Estimated by a model fitted to DFT

ML-predicted r²SCAN+rVV10 predicts that Cu2SnTe3 (101) grown on tellurium dioxide (110) (remark: this method failed a lab check: work of separation) has an ideal work of separation (W_sep) of 0.56 J/m^2. ML-predicted r²SCAN+rVV10 predicts that P63/m Ti3Se4(10-10) on Fm-3m NaCl(110) (remark: this method failed a lab check: work of separation) has an ideal work of separation (W_sep) of 0.62 J/m^2. ML-predicted r²SCAN+rVV10 predicts that SrAg5 (11-21) grown on rhombohedral gallium oxide (01-12) (remark: this method failed a lab check: work of separation) has an ideal work of separation (W_sep) of 1.41 J/m^2. ML-predicted r²SCAN+rVV10 predicts that MgAu (110) grown on Zr5Si3 (10-11) has an ideal work of separation (W_sep) of 2.32 J/m^2. ML-predicted r²SCAN+rVV10 predicts that tetragonal molybdenum dioxide (100) grown on YPt2 (111) has an ideal work of separation (W_sep) of 3.36 J/m^2. ML-predicted r²SCAN+rVV10 predicts that TmAu (111) grown on KErTe2 (10-14) (remark: this method failed a lab check: work of separation) has an ideal work of separation (W_sep) of 1.28 J/m^2. ML-predicted r²SCAN+rVV10 gives digallium pentatelluride (101) grown on lanthanum ferrite (100) an ideal work of separation (W_sep) of 0.93 J/m^2. ML-predicted r²SCAN+rVV10 gives molybdenum mononitride (10-11) grown on molybdenum (111) an ideal work of separation (W_sep) of 3.91 J/m^2. ML-predicted r²SCAN+rVV10 gives Pt3Sn (111) bonded to rutile-type ruthenium dioxide (101) (remark: this method has passed no lab check, and failed one on pairs that react) a separation work of 1.73 J/m^2. ML-predicted r²SCAN+rVV10 predicts that lead (111) bonded to thortveitite-type scandium disilicate (110) (remark: this method failed a lab check: a work of adhesion's change between two substrates) has a separation work of 0.36 J/m^2. ML-predicted r²SCAN+rVV10 gives Fm-3m ThGe(100) on P-6m2 WN(10-10) an ideal work of separation (W_sep) of 1.76 J/m^2. ML-predicted r²SCAN+rVV10 gives silicon ditelluride (01-11) grown on lithium selenide (111) (remark: this method failed a lab check: work of separation) an ideal work of separation (W_sep) of 0.22 J/m^2.